Machine-learning estimates, not calculations

{"formula": "HfGe₂(021) (Cmcm)/Ag₂O₃(110) (Fdd2)", "xc": "surrogate r2SCAN+rVV10", "remark": "this method failed a lab check: work of separation", "work of separation [J/m²]": 5.58}
{"formula": "P21/m HfTe3(001) on I4/mmm Gd2BiO2(103)", "xc": "surrogate r2SCAN+rVV10", "work of separation [J/m²]": 0.77}
{"formula": "Ca₄P₂O(001) (I4/mmm)/Rb₂PtCl₆(100) (Fm3̄m)", "xc": "surrogate r2SCAN+rVV10", "work of separation [J/m²]": 0.3}
{"formula": "Pa-3 RuSe2(100) on I4/mmm BaO2(001)", "xc": "surrogate r2SCAN+rVV10", "work of separation [J/m²]": 0.47}
{"formula": "Ni(111) (Fm3̄m)/AgI(111)A (F4̄3m)", "xc": "surrogate r2SCAN+rVV10", "remark": "this method failed a lab check: work of separation", "work of separation [J/m²]": 1.28}
{"formula": "ZnIn₂Te₄(001) (I4̄)/YNiSb(100) (F4̄3m)", "xc": "surrogate r2SCAN+rVV10", "work of separation [J/m²]": 1.79}
{"formula": "MgPd(110) (Pm3̄m)/ZrPtGe(001) (Pnma)", "xc": "surrogate r2SCAN+rVV10", "work of separation [J/m²]": 2.79}
{"formula": "YSi₂(001) (I4₁/amd)/InGaN₂(100) (Pmc2₁) [wurtzite (11-20)]", "xc": "surrogate r2SCAN+rVV10", "remark": "this method failed a lab check: work of separation", "work of separation [J/m²]": 2.3}
{"formula": "Cr₃C(010) (Pnma)/ScAl₃(111) (Pm3̄m)", "xc": "surrogate r2SCAN+rVV10", "work of separation [J/m²]": 4.44}
{"formula": "In(001) (I4/mmm)/Hf₂Te(001) (C2/m)", "xc": "surrogate r2SCAN+rVV10", "work of separation [J/m²]": 1.05}
{"formula": "Ccce AuSn4(001) on P63/mmc NiSb(10-11)", "xc": "surrogate r2SCAN+rVV10", "work of separation [J/m²]": 1.74}
{"formula": "Au(110) (Fm3̄m)/Ru₂B₃(101̄0) (P6₃/mmc)", "xc": "surrogate r2SCAN+rVV10", "work of separation [J/m²]": 2.98}
{"formula": "Fm-3m AgBr(100) on R-3m CuInO2(11-20)", "xc": "surrogate r2SCAN+rVV10", "work of separation [J/m²]": 0.8}
{"formula": "Ti(0001) (P6₃/mmc)/InGaP₂(100) (P4̄m2) [zincblende (110)]", "xc": "surrogate r2SCAN+rVV10", "remark": "this method failed a lab check: work of separation", "work of separation [J/m²]": 2.96}
{"formula": "SrMoO₄(001) covered by Be(0001)", "xc": "surrogate r2SCAN+rVV10", "remark": "this method failed a lab check: a work of adhesion's change between two substrates", "work of separation [J/m²]": 0.46}
{"formula": "Nb₅N₆(0001) (P6₃/mcm)/ScS(100) (Fm3̄m)", "xc": "surrogate r2SCAN+rVV10", "work of separation [J/m²]": 1.31}
{"formula": "Pd₄S(100) (P4̄2₁c)/Bi₂TeO₆(110) (Cmce)", "xc": "surrogate r2SCAN+rVV10", "remark": "this method failed a lab check: work of separation", "work of separation [J/m²]": 1.65}
{"formula": "K₂O(110) (Fm3̄m)/CuGaS₂(110) (I4̄2d)", "xc": "surrogate r2SCAN+rVV10", "work of separation [J/m²]": 1.36}
{"formula": "NiGe(001) (Pnma)/LaSe(100) (Fm3̄m)", "xc": "surrogate r2SCAN+rVV10", "work of separation [J/m²]": 1.63}
{"formula": "AlF₃(011̄2) covered by Ru(0001)", "xc": "surrogate r2SCAN+rVV10", "remark": "this method failed a lab check: a work of adhesion's change between two substrates", "work of separation [J/m²]": 0.45}
{"formula": "AgAlTe₂(101) (I4̄2d)/ZnS(110) (F4̄3m)", "xc": "surrogate r2SCAN+rVV10", "work of separation [J/m²]": 0.33}
{"formula": "Tb(0001) (P6₃/mmc)/Co₂Al₉(001) (P2₁/c)", "xc": "surrogate r2SCAN+rVV10", "work of separation [J/m²]": 3.15}
{"formula": "Er₂O₂Se(011̄1) (P3̄m1)/ZnAs(001) (Pbca)", "xc": "surrogate r2SCAN+rVV10", "work of separation [J/m²]": 0.69}
{"formula": "PbS(110) (Fm3̄m)/Th₃P₄(110) (I4̄3d)", "xc": "surrogate r2SCAN+rVV10", "work of separation [J/m²]": 1.28}
{"formula": "ScS(100) (Fm3̄m)/LaN(100) (Fm3̄m)", "xc": "surrogate r2SCAN+rVV10", "remark": "this method failed a lab check: work of separation", "work of separation [J/m²]": 2.33}
{"formula": "SrHg(100) (Pm3̄m)/Y₃Ge₅(011) (Fdd2)", "xc": "surrogate r2SCAN+rVV10", "work of separation [J/m²]": 1.95}
{"formula": "Hf₂Te(100) (C2/m)/Cs₂PtC₂(112̄0) (P3̄m1)", "xc": "surrogate r2SCAN+rVV10", "remark": "this method failed a lab check: work of separation", "work of separation [J/m²]": 1.38}
{"formula": "Cu(110) (Fm3̄m)/GaSe(0001) (P6₃/mmc)", "xc": "surrogate r2SCAN+rVV10", "remark": "this method failed a lab check: work of separation", "work of separation [J/m²]": 0.73}
{"formula": "Fm-3m ErSb(100) on I41md NbP(001)", "xc": "surrogate r2SCAN+rVV10", "work of separation [J/m²]": 2.55}
{"formula": "InN(101̄0) (P6₃mc)/RuP₂(010) (Pnnm)", "xc": "surrogate r2SCAN+rVV10", "work of separation [J/m²]": 2.04}
{"formula": "ZnSe(110) (F4̄3m)/BP(110) (F4̄3m)", "xc": "surrogate r2SCAN+rVV10", "work of separation [J/m²]": 0.92}
{"formula": "Co₂AlSi₂(0001) (P3̄m1)/BaO₂(110) (I4/mmm)", "xc": "surrogate r2SCAN+rVV10", "remark": "this method failed a lab check: work of separation", "work of separation [J/m²]": 0.81}